compound & space group & method & result \\
\hline
CuCoNi & P4/mmm & ML-r²SCAN, quasi-harmonic to first order & r2SCAN-calculated average linear thermal expansivity at room temperature 12.8 ppm/K \\
Mn4Ni3PdS4Cl12 & Cc & ML-r²SCAN+rVV10, quasi-harmonic to first order & r2SCAN-calculated average linear thermal expansivity at room temperature 17.0 ppm/K \\
Zr$_{4}$Sc$_{3}$P$_{2}$N$_{2}$ & Pm$\bar{3}$m & ML-r²SCAN, quasi-harmonic to first order & r2SCAN-calculated average linear thermal expansivity at room temperature 8.5 ppm/K \\
Mg3CdS4 & Pm-3m & ML-r²SCAN+rVV10 & direction-averaged coefficient of linear thermal expansion (CLTE) at room temperature 15.8 ppm/K \\
Ni$_{11}$Ge$_{3}$Si$_{3}$ & Pmn2$_{1}$ & ML-r²SCAN, quasi-harmonic to first order & r2SCAN-calculated average linear thermal expansivity at room temperature 11.9 ppm/K \\
BaIr2Zn2 & I4/mmm & ML-r²SCAN, quasi-harmonic to first order & r2SCAN-calculated average linear thermal expansivity at room temperature 11.3 ppm/K \\
Nb$_{5}$Si$_{3}$B & P6$_{3}$/mcm & ML-r²SCAN, quasi-harmonic to first order & r2SCAN-calculated average linear thermal expansivity at room temperature 6.5 ppm/K \\
Ca$_{4}$IrPd & Pm & ML-r²SCAN, quasi-harmonic to first order & r2SCAN-calculated average linear thermal expansivity at room temperature 14.2 ppm/K \\
Cr$_{2}$Ge & C2/m & ML-r²SCAN, quasi-harmonic to first order & r2SCAN-calculated average linear thermal expansivity at room temperature 16.8 ppm/K \\
ZrTa$_{3}$Te$_{3}$ & P$\bar{3}$m1 & ML-r²SCAN+rVV10 & direction-averaged coefficient of linear thermal expansion (CLTE) at room temperature 10.3 ppm/K \\
NiNbC$_{2}$ & P321 & ML-r²SCAN, quasi-harmonic to first order & r2SCAN-calculated average linear thermal expansivity at room temperature 6.7 ppm/K \\
ScFeO$_{3}$ & C2/m & ML-r²SCAN, quasi-harmonic to first order & r2SCAN-calculated average linear thermal expansivity at room temperature 4.9 ppm/K \\
HfCrN & Cmmm & ML-r²SCAN, quasi-harmonic to first order & r2SCAN-calculated average linear thermal expansivity at room temperature 6.4 ppm/K \\
Ni$_{2}$ScC & R3m & ML-DFT (r2SCAN) & direction-averaged coefficient of linear thermal expansion (CLTE) at room temperature 8.8 ppm/K \\
SrGe$_{4}$As$_{3}$ & Cmm2 & ML-r²SCAN, quasi-harmonic to first order & r2SCAN-calculated average linear thermal expansivity at room temperature 11.7 ppm/K \\
HfTi$_{4}$As$_{3}$ & Pnma & ML-r²SCAN, quasi-harmonic to first order & r2SCAN-calculated average linear thermal expansivity at room temperature 9.8 ppm/K \\
Mn$_{10}$Cr$_{9}$Mo$_{5}$ & I4/mcm & ML-DFT (r2SCAN) & direction-averaged coefficient of linear thermal expansion (CLTE) at room temperature 11.7 ppm/K \\
V$_{4}$Ge$_{2}$C & Pbam & ML-DFT (r2SCAN) & direction-averaged coefficient of linear thermal expansion (CLTE) at room temperature 8.0 ppm/K \\
Ca$_{2}$Ta$_{2}$AlGaO$_{10}$ & Pc & ML-r²SCAN, quasi-harmonic to first order & r2SCAN-calculated average linear thermal expansivity at room temperature 7.4 ppm/K \\
CaDyScS$_{4}$ & Pnma & ML-r²SCAN, quasi-harmonic to first order & r2SCAN-calculated average linear thermal expansivity at room temperature 11.2 ppm/K \\
H$_{2}$C & Pbca & ML-r²SCAN, quasi-harmonic to first order & r2SCAN-calculated average linear thermal expansivity at room temperature 31.0 ppm/K \\
GdSb$_{2}$O$_{4}$I & P4/mmm & ML-DFT (r2SCAN) & direction-averaged coefficient of linear thermal expansion (CLTE) at room temperature 12.6 ppm/K \\
In$_{4}$Ga$_{3}$N$_{7}$ & P1 & ML-DFT (r2SCAN) & direction-averaged coefficient of linear thermal expansion (CLTE) at room temperature 4.1 ppm/K \\
Ti$_{2}$CN & Imma & ML-r²SCAN, quasi-harmonic to first order & r2SCAN-calculated average linear thermal expansivity at room temperature 6.6 ppm/K \\